Surrogate-model predictions

Within ML-r2SCAN+rVV10, a film of ZrRu(100) on rhombohedral Ga2O3(10-11) (remark: this method failed a lab check: work of separation) is found to have a work of separation per unit area of 3.56 J m-2. Within ML-r2SCAN+rVV10, a film of LaB6(111) on Ag2SeO4(001) (remark: this method failed a lab check: work of separation) is found to have a work of separation per unit area of 1.41 J m-2. I41md NbAs(001) on P42/mnm CoGa3(001) was studied in ML-r2SCAN+rVV10, where its work of separation per unit area equals 3.74 J m-2. Pt3Sn(111)/Pb-terminated PbTiO3(100) was studied in ML-r2SCAN+rVV10 (remark: this method failed a lab check: a work of adhesion's change between two substrates), where its interface separation energy equals 0.85 J m-2. Within ML-r2SCAN+rVV10, a film of V(100) on Cu2HgSiS4(010) (remark: this method failed a lab check: work of separation) is found to have a work of separation per unit area of 3.43 J m-2. Within ML-r2SCAN+rVV10, a film of Pb(100) on BAs(110) (remark: this method failed a lab check: work of separation) is found to have a work of separation per unit area of 0.8 J m-2. Within ML-r2SCAN+rVV10, a film of MgBr2(0001) on TlInS2(0001) is found to have a work of separation per unit area of 0.18 J m-2. Within ML-r2SCAN+rVV10, R-3m PdCoO2(0001) on P4/mmm MnAl(001) is found to have a work of separation per unit area of 5.14 J m-2. R-3m Ti5Al2C3(0001) on Cmcm BaPd(010) was studied in ML-r2SCAN+rVV10, where its work of separation per unit area equals 1.92 J m-2. Within ML-r2SCAN+rVV10, Pb(001)/MoSi-terminated Mo3Si(001) (remark: this method has passed no lab check, and failed one on pairs that react) is found to have an interface separation energy of 1.74 J m-2. R-3m LaCuO2(11-20) on I4/mmm Ca4As2O(001) was studied in ML-r2SCAN+rVV10, where its work of separation per unit area equals 0.92 J m-2. a film of NbB2(10-11) on Nb3Sn(110) was studied in ML-r2SCAN+rVV10, where its work of separation per unit area equals 4.4 J m-2. Within ML-r2SCAN+rVV10, a film of Th3N4(0001) on LaCuOS(001) is found to have a work of separation per unit area of 1.35 J m-2. Within ML-r2SCAN+rVV10, a film of ErMg(100) on LaGa2(10-12) is found to have a work of separation per unit area of 2.42 J m-2. Within ML-r2SCAN+rVV10, a film of Ta(110) on Ru7B3(11-20) is found to have a work of separation per unit area of 6.28 J m-2. Within ML-r2SCAN+rVV10, Cu(111) on CoSi(001) (FeSi structure) (remark: this method has passed no lab check, and failed one on pairs that react) is found to have an interface separation energy of 3.27 J m-2. Tl(0001)/Mo5Si3(101) was studied in ML-r2SCAN+rVV10 (remark: this method has passed no lab check, and failed one on pairs that react), where its interface separation energy equals 1.74 J m-2. a film of TmTl(111) on PrHg(111) was studied in ML-r2SCAN+rVV10, where its work of separation per unit area equals 2.42 J m-2. Within ML-r2SCAN+rVV10, Fe(110)/CoSi2(110) (remark: this method has passed no lab check, and failed one on pairs that react) is found to have an interface separation energy of 4.02 J m-2. Within ML-r2SCAN+rVV10, a film of ScAl3(111) on Ta2O5(100) (remark: this method failed a lab check: work of separation) is found to have a work of separation per unit area of 1.43 J m-2. a film of K3Sb(10-10) on Sr2B2O5(100) was studied in ML-r2SCAN+rVV10, where its work of separation per unit area equals 0.38 J m-2. Within ML-r2SCAN+rVV10, a film of Pt3Te4(0001) on Pr2O2Te(101) (remark: this method failed a lab check: work of separation) is found to have a work of separation per unit area of 0.57 J m-2. a film of SrSn(001) on CaCO3(10-11) was studied in ML-r2SCAN+rVV10 (remark: this method failed a lab check: work of separation), where its work of separation per unit area equals 0.78 J m-2. I4/mmm VNi3(001) on Fm-3m MgO(100) was studied in ML-r2SCAN+rVV10 (remark: this method failed a lab check: work of separation), where its work of separation per unit area equals 1.07 J m-2. Within ML-r2SCAN+rVV10, a film of HoHg(111) on Ti2InN(0001) is found to have a work of separation per unit area of 3.06 J m-2. a film of Hf3Si2(100) on SbI3(10-11) was studied in ML-r2SCAN+rVV10 (remark: this method failed a lab check: work of separation), where its work of separation per unit area equals 2.59 J m-2. a film of TaB(001) on Sn(100) was studied in ML-r2SCAN+rVV10, where its work of separation per unit area equals 2.75 J m-2. Within ML-r2SCAN+rVV10, Pm-3m TiIr3(111) on Pm-3m PrHg(111) is found to have a work of separation per unit area of 3.31 J m-2. Within ML-r2SCAN+rVV10, P63/mcm Hf5Si3(10-10) on Pm-3m NdCd(100) is found to have a work of separation per unit area of 2.89 J m-2. a film of Li(100) on Dy(10-11) was studied in ML-r2SCAN+rVV10, where its work of separation per unit area equals 1.3 J m-2. a film of Fe2B(101) on monoclinic HfO2(10-1) was studied in ML-r2SCAN+rVV10 (remark: this method failed a lab check: work of separation), where its work of separation per unit area equals 1.84 J m-2. P213 PtAl(100) on Pnma BaBr2(100) was studied in ML-r2SCAN+rVV10 (remark: this method failed a lab check: work of separation), where its work of separation per unit area equals 0.56 J m-2.